Estimated by a model fitted to DFT

Fd-3m Bi2Ru2O7(100) on I-42d SiO2(110) by ML-predicted r2SCAN+rVV10 (remark: this method failed a lab check: work of separation) -> separation work 2.47 J/m2
cubic CoSi<sub>2</sub>(110)/rhombohedral B<sub>6</sub>P(10-11) interface by ML-predicted r2SCAN+rVV10 (remark: this method failed a lab check: work of separation) -> separation work 3.77 J/m2
hexagonal MgB<sub>2</sub>(10-10)/monoclinic Y<sub>2</sub>GeO<sub>5</sub>(20-1) interface by ML-predicted r2SCAN+rVV10 (remark: this method failed a lab check: work of separation) -> separation work 2.4 J/m2
monoclinic Li<sub>3</sub>TaO<sub>4</sub>(001)/tetragonal Cu<sub>2</sub>ZnSiTe<sub>4</sub>(001) interface by ML-predicted r2SCAN+rVV10 -> separation work 0.68 J/m2
hexagonal LiPd(10-11)/cubic TiRe(110) interface by ML-predicted r2SCAN+rVV10 -> separation work 3.32 J/m2
Na(110) on top of SnO<sub>2</sub>(110) by ML-predicted r2SCAN+rVV10 (remark: this method failed a lab check: a work of adhesion's change between two substrates) -> ideal work of separation (W<sub>sep</sub>) 1.85 J/m2
tetragonal TaP(001)/cubic PaAs(100) interface by ML-predicted r2SCAN+rVV10 -> separation work 3.72 J/m2
monoclinic TaAs<sub>2</sub>(10-1)/orthorhombic Y<sub>3</sub>Ge<sub>5</sub>(010) interface by ML-predicted r2SCAN+rVV10 -> separation work 1.47 J/m2
orthorhombic Ni<sub>2</sub>Ge(101)/rhombohedral Bi<sub>4</sub>Te<sub>3</sub>(10-14) interface by ML-predicted r2SCAN+rVV10 (remark: this method failed a lab check: work of separation) -> separation work 1.39 J/m2
cubic LaMg(110)/rhombohedral Bi(0001) interface by ML-predicted r2SCAN+rVV10 -> separation work 1.23 J/m2
hexagonal Zr<sub>5</sub>Al<sub>3</sub>C(10-10)/cubic YB<sub>6</sub>(110) interface by ML-predicted r2SCAN+rVV10 -> separation work 3.36 J/m2
Ir(111) on top of C49-structured TiSi<sub>2</sub>(010) by ML-predicted r2SCAN+rVV10 (remark: this method has passed no lab check, and failed one on pairs that react) -> ideal work of separation (W<sub>sep</sub>) 4.64 J/m2
W(110) (Im-3m)/rhombohedral Y<sub>2</sub>C(10-14) interface by ML-predicted r2SCAN+rVV10 -> separation work 2.93 J/m2
cubic K(100)/orthorhombic HfSi(210) interface by ML-predicted r2SCAN+rVV10 -> separation work 0.73 J/m2
hexagonal TlInS<sub>2</sub>(0001)/tetragonal ZrO<sub>2</sub>(001) interface by ML-predicted r2SCAN+rVV10 -> separation work 0.27 J/m2
cubic Rh(111)/monoclinic Sr<sub>2</sub>B<sub>2</sub>O<sub>5</sub>(101) interface by ML-predicted r2SCAN+rVV10 (remark: this method failed a lab check: work of separation) -> separation work 0.68 J/m2